Surrogate-model predictions

According to estimated r²SCAN+rVV10, P-62m TaN(11-20) on P63/mcm Y5Si3(10-10) has a W_sep of 3.11 J m⁻². At the estimated r²SCAN+rVV10 level, a monoclinic MoO2(10-1)/Ta2C(10-10) stack shows a W_sep of 4.67 J m⁻². According to estimated r²SCAN+rVV10, Ag(111) on WSi2(110) (molybdenum disilicide structure) (remark: this method has passed no lab check, and failed one on pairs that react) has a W_sep of 2.28 J m⁻². According to estimated r²SCAN+rVV10, RuAl(110) on Ni2Si(210) (Co2Si structure) (remark: this method has passed no lab check, and failed one on pairs that react) has a W_sep of 4.13 J m⁻². According to estimated r²SCAN+rVV10, a TiB2(0001)/Ta2Si(211) stack has a W_sep of 5.03 J m⁻². At the estimated r²SCAN+rVV10 level, a ZrMo2(100)/MgCl2(0001) stack (remark: this method failed a lab check: work of separation) shows a W_sep of 0.47 J m⁻². According to estimated r²SCAN+rVV10, an Ag(100)/NbSe2(0001) stack has a W_sep of 1.25 J m⁻². At the estimated r²SCAN+rVV10 level, P4132 Nb3Al2C(110) on Fd-3m ZnAl2S4(110) (remark: this method failed a lab check: work of separation) shows a W_sep of 2.17 J m⁻². According to estimated r²SCAN+rVV10, a GaF3(11-20)/monoclinic ZrO2(110) stack has a W_sep of 1.75 J m⁻². At the estimated r²SCAN+rVV10 level, a ZrC(100)/Ca3VN3(001) stack (remark: this method failed a lab check: work of separation) shows a W_sep of 2.38 J m⁻². At the estimated r²SCAN+rVV10 level, a K2PtCl6(110)/AlAs(110) stack shows a W_sep of 0.51 J m⁻². According to estimated r²SCAN+rVV10, a Ni3Ge(100)/ThOS(001) stack (remark: this method failed a lab check: work of separation) has a W_sep of 2.43 J m⁻². At the estimated r²SCAN+rVV10 level, Ti-terminated Ti3AlC2(0001) covered by Hf(0001) (remark: this method has passed no lab check, and failed one on pairs that react) shows a W_sep of 4.07 J m⁻². According to estimated r²SCAN+rVV10, Fm-3m ScSe(100) on I-42m Cu2WS4(001) (remark: this method failed a lab check: work of separation) has a W_sep of 0.97 J m⁻². According to estimated r²SCAN+rVV10, a Pb(100)/TaRu(110) stack has a W_sep of 2.41 J m⁻². At the estimated r²SCAN+rVV10 level, a WSi2(101)/NbAu2(10-11) stack shows a W_sep of 3.39 J m⁻².